ML-r2SCAN+rVV10 gives amorphous Sr₀.₆Sc₀.₃₅Al₀.₀₅O₁.₂ (remark: a learned potential made the glass) a density of 4.17 g/cc.
ML-r2SCAN+rVV10 predicts that SrLa₃Si₂As₂ in P1 has a compression modulus of 64 GPa.
ML-r2SCAN gives a (100)-oriented surface of CuGa(SO₄)₂ in C2/m (from the bulk band edges) an ionisation energy of 6.45 eV.
ML-r2SCAN+rVV10 predicts that Ac₄Pd₂ThS₈ in I4̄ has a compression modulus of 75 GPa.
ML-r2SCAN predicts that Nb4C2SbAs in P-6m2 has a compression modulus of 196 GPa.
ML-r2SCAN+rVV10 gives a film of tetragonal neodymium oxytelluride (103) on monoclinic scandium niobate (110), coincidence cell 2 (remark: this method failed a lab check) an interface separation energy of 1.23 J m-2.
ML-r2SCAN+rVV10 with HSE06 band edges predicts that an orthorhombic Rb₂P₃(111)/rhombohedral barium hexafluorotitanate (112̄0) stack has a hole barrier from Rb₂P₃ into BaTiF₆ of 6.06 eV.
ML-r2SCAN predicts that the Ag host with Sb solute at T = 900 K has a Gibbs energy of GB segregation of -0.15 eV.